orthorhombic Li₂BeP₄O₁₂ (Pnma) by ML-hybrid DFT (HSE06) => estimated least direct gap 8.01 eV
monoclinic Cd₃(SeO₃)₂Br₂ (C2/m) by ML-r2SCAN+D4 => estimated least direct gap 3.56 eV
orthorhombic ZrHf₂N₄ (Cmcm) by ML-r2SCANh => estimated least direct gap 1.10 eV
triclinic Dy₃Lu₃Pb₁₂Se₃O₂₃ (P1̄) by ML-hybrid DFT (HSE06) (remark: 4f levels left out) => estimated least direct gap 2.64 eV
cubic MgZn₃O₄ (Pm3̄m) by ML-hybrid DFT (HSE06) => estimated least direct gap 4.49 eV
tetragonal Rb₂BaH₄ (I4̄2d) by ML-hybrid DFT (HSE06) => estimated least direct gap 4.10 eV
C38K8F20Mo2N2O8 (P-1) by ML-r2SCAN+rVV10 => estimated least direct gap 1.18 eV
orthorhombic Y₃WN₅ (Pnma) by ML-DFT (r2SCAN) => estimated least direct gap 1.70 eV
cubic BaYMo₇W₂O₂₂ (Pm3̄m) by ML-r2SCAN0 => estimated least direct gap 1.21 eV
monoclinic B₁₅H₈N₂OS (P2₁) by ML-hybrid DFT (HSE06) => estimated least direct gap 3.28 eV
CaThInP3 (Cmcm) by ML-DFT (r2SCAN) => estimated least direct gap 1.26 eV
monoclinic W₂P₄Te₃Se (Pm) by ML-r2SCAN+rVV10 => estimated least direct gap 0.64 eV